Approximate values from a learned model for known or invented materials.

Crystal  Space group  Functional  Remark  Highest optical phonon frequency at Γ [cm-1]
AgCuF3  R-3c  ML-r²SCAN+U  without LO-TO splitting  493